Estimates for ideal, clean interfaces

Crystal, Functional, Remark, W_sep [J/m2]
film of tetragonal Hf3Ge2(111) on trigonal CaZn2P2(10-11), ML-r2SCAN+rVV10, this method failed a lab check: work of separation, 1.84
film of orthorhombic YSi(111) on hexagonal WS2(0001), ML-r2SCAN+rVV10, this method failed a lab check: work of separation, 0.63
P21/c MoO2(10-1) on I4/mcm TiSb2(112), ML-r2SCAN+rVV10, -, 1.63
film of orthorhombic NiSi(001) on tetragonal ZnP2(001), ML-r2SCAN+rVV10, this method failed a lab check: work of separation, 1.63
P63/mmc Ru(0001) on P213 RhSi(100), ML-r2SCAN+rVV10, -, 4.14
Fm-3m LaH2(110) on Pnma PrScO3(100), ML-r2SCAN+rVV10, this method failed a lab check: work of separation, 1.32
film of orthorhombic CaAg(010) on hexagonal Ti(0001), ML-r2SCAN+rVV10, -, 2.01
film of chalcopyrite AgInTe2(110) on rhombohedral Sr2NBr(10-11), ML-r2SCAN+rVV10, -, 0.79
film of double perovskite Ca3WO6(10-1) on tetragonal Ga2AsP(100) [zincblende (110)], ML-r2SCAN+rVV10, -, 1.22
film of bcc Ta(110) on tetragonal BaSrTi2O6(100) [perovskite (110)], ML-r2SCAN+rVV10, this method failed a lab check: work of separation, 2.24
interface between Y(0001) and quartz-structured SiO2(0001), ML-r2SCAN+rVV10, this method failed a lab check: a work of adhesion's change between two substrates, 0.37
film of cubic Ge(100) on spinel MgIn2S4(100), ML-r2SCAN+rVV10, -, 1.13